Estimated by a model fitted to DFT

Calculations on a Mg(In)-S(O) pair in bixbyite In2O3 with ML-estimated HSE06 yield a binding energy of the complex (neutral defects, > 0 is attractive) of 1.2 eV.